ML-r²SCAN and r²SCAN+rVV10 predicts that NaTm2CuS4 (space group Cmcm) has a refractive index n of 2.45.

ML-r²SCAN and HSE06 predicts that Y3MnInS7 (space group P6_3) has a refractive index n of 2.51.

ML-HSE06 gives CsBiS2 (space group C2/c) a refractive index n of 2.17.

ML-HSEsol, of the electrons alone, at long wavelengths gives Mg4As2Te (space group Fd-3m) a refractive index n of 2.55.

ML-HSE06, of the electrons alone, at long wavelengths predicts that BeMo2O6 (space group P2_1/c) has a refractive index n of 2.58.

ML-r²SCAN and r²SCAN+rVV10 gives Cd4Te3Se (space group Cm) a refractive index n of 2.70.

ML-r2SCAN predicts that Ge4RuO6 (space group Cc) has a refractive index n of 2.37.

ML-HSE06 gives CuInZrO4 (space group Imma) a refractive index n of 2.10.